# Approximate values from a learned model (not first-principles results)

With ML-DFT (r2SCAN), we obtain for the (210) facet of Zn2MgHf2La2Ca4 [Amm2, #38] a workfunction of 3.0 eV.
With ML-r²SCAN with HSE06 band edges, we obtain for Ti5Sn3 on 3C-SiC(001) (remark: this method failed a lab check) a Schottky barrier height for electrons of 0.3 eV.
Calculations on the (01-15) surface of Hf4W3Co3Re2 [R-3m] with ML-DFT (r2SCAN) yield a surface energy per unit area of 3.0 J m-2.
With ML-r²SCAN+rVV10, we obtain for K2NaScBr6 [P21/c] a hole effective mass mh* of 7 m0.
Calculations on the (001) facet of Cd9O10 [P-1, #2] with ML-r²SCAN+U yield an ionisation energy of 5.4 eV.
With ML-r²SCAN+U, we obtain for a neutral vacancy on the cobalt sublattice in CoSr2TeO6 [P21/c, #14] (Co-rich) an E_form of 4.3 eV.
Calculations on Ti2GeWN6 [Pna21, #33] with ML-hybrid DFT (HSE06) yield a predicted bandgap energy of 2.0 eV.
With ML-HSE06+SOC, we obtain for the Ge/Si0.53125Ge0.46875 interface grown on InP(001) (remark: this method failed a lab check) a valence band lineup (first layer measured from the second layer) of 0.3 eV.
With ML-hybrid DFT (HSE06), we obtain for nitrogen incorporated on the tellurium sublattice in Te2O3F2 [P-1, #2] (remark: further charges may be stable) a (-/0) thermodynamic transition level above the valence band edge of 1.5 eV.
Calculations on CdBSbTe [Cm] with ML-G0W0 with spin-orbit coupling yield a predicted bandgap energy of 1.2 eV.
With an ML model of the study of a defect (r²SCAN, against HSE06's band edges, with one trapped carrier's self-interaction removed), we obtain for sodium incorporated on the strontium sublattice in TaGaSr2O6 [I4/m, #87] (remark: further charges may be stable) a defect formation energy (DFE) with EF at the center of the band gap, under defect-favoring growth conditions of -0.4 eV.
With ML-r²SCAN+rVV10, we obtain for amorphous In74Co16Hf10 oxide (remark: a learned potential made the glass) an energy of formation of -2.0 eV/atom.
With ML-r²SCAN+rVV10, we obtain for FrNi7SbPd7Cl48 [P2/c, #13] (at 300 K) a monoisotopic lattice thermal conductivity of 0.8 W/(m K).
With ML-DFT (r2SCAN), we obtain for the (21-31) facet of Rh3AsS6 [R3, #146] a surface energy per unit area of 0.8 J m-2.
Calculations on the CoAl(110)–V2C(110) (ζ-Fe2N structure) interface with ML-r²SCAN+rVV10 (remark: this method failed a lab check) yield a work of separation of 3.8 J m-2.
Calculations on the Mo(110)–NaCl(001) (rock salt structure) interface with ML-r²SCAN+rVV10 (remark: this method failed a lab check) yield a work of separation of 0.5 J m-2.
With ML-r²SCAN with hybrid band edges, we obtain for the Si3Ge/a-Sm0.9La0.1O1.5 interface (remark: a learned potential made the glass; this method failed a lab check; 4f levels left out) an electron barrier height of 1.7 eV.
With ML-r²SCAN+rVV10, we obtain for Hg2NaBr4 [P-1, #2] a formation enthalpy of -0.9 eV/atom.
Calculations on the ZrTe2/single-layer PtTe2 junction with ML-r²SCAN+rVV10 yield an unrelaxed work of separation W_sep of 0.3 J m-2.
With ML-r²SCAN+rVV10, we obtain for ZnPrAgGeTe4 [I-4, #82] (remark: without LO-TO splitting) a maximum zone-center phonon frequency (no LO-TO splitting) of 179 cm⁻¹.
With ML-DFT (r2SCAN), we obtain for the (0001) surface of ThW2O8 [P-3m1] an ionisation energy of 9.2 eV.
Calculations on SrC2O5 [Pc, #7] with ML-hybrid DFT (HSE06) yield a total (electronic + ionic) dielectric constant of 6.5.
With ML-hybrid DFT (HSE06), we obtain for the (0001) surface of BiAlTe3 [P-31m] (from the bulk band edges) an ionisation energy of 5.4 eV.
With ML-hybrid DFT (HSE06), we obtain for zirconium incorporated on the yttrium sublattice in WY6O12 [R-3, #148] (remark: further charges may be stable) a (0/+) thermodynamic transition level above the valence band edge of 3.5 eV.
With ML-DFT (r2SCAN), we obtain for Os3URb2O12 [P-42m, #111] a predicted bandgap energy of 0.0 eV.
With ML-hybrid DFT (HSE06), we obtain for Mg6EuNdO10 [Amm2, #38] a conduction-band effective mass of 8 m0.
Calculations on amorphous Ga49Te25S26 with ML-hybrid DFT (HSE06) (remark: a learned potential made the glass) yield a predicted energy gap excluding band tails of 2.2 eV.
Calculations on Sr8As5I [I-4, #82] with ML-GW (G0W0@r²SCAN) yield a predicted bandgap energy of 2.4 eV.
With ML-HSE06 on a learned potential's paths, we obtain for interstitial copper diffusion in Sn2ZnCdCu4S8 [P-42m, #111] (ion charge: 1, path: the easiest) a migration barrier of 0.2 eV.
Calculations on Sb2S3 [Pnma] with ML-hybrid DFT (HSE06) yield an ε_inf of 10.
Calculations on Mg10AlSi15Ni9Os3 [C2/m, #12] with ML-DFT (r2SCAN) yield a predicted bandgap energy of 0.0 eV.
Calculations on O on Y's site in Gd3YO6 [R-3] (in the growth that favours it most) with ML-r²SCAN with HSE06 band edges (remark: further charges may be stable) yield a formation energy with the Fermi level at midgap of 3.0 eV.